Estimates from a network trained on simulations for real and hypothetical materials (not first-principles results):

SiTaV3 in P-6m2 by ML-DFT (r2SCAN) → product of resistivity and mean free path 18.4 ×10⁻¹⁶ Ω m²
AuCeIn in P-62m by ML-DFT (r2SCAN) → product of resistivity and mean free path 30.0 ×10⁻¹⁶ Ω m²
Ti2MoCo in P4/mmm by ML-DFT (r2SCAN) → product of resistivity and mean free path 9.3 ×10⁻¹⁶ Ω m²
InMg2RhSb in P4/mmm by ML-DFT (r2SCAN) → product of resistivity and mean free path 17.5 ×10⁻¹⁶ Ω m²
AlZn5 in Cmmm by ML-DFT (r2SCAN) → product of resistivity and mean free path 6.9 ×10⁻¹⁶ Ω m²
Ag5Ca3La2Sc4Y2 in P3m1 by ML-DFT (r2SCAN) → product of resistivity and mean free path 32.3 ×10⁻¹⁶ Ω m²
Ag3AuSn4Sr2 in P-4m2 by ML-DFT (r2SCAN) → product of resistivity and mean free path 15.5 ×10⁻¹⁶ Ω m²
CMn2Si2Y2 in C2/m by ML-DFT (r2SCAN) → product of resistivity and mean free path 32.9 ×10⁻¹⁶ Ω m²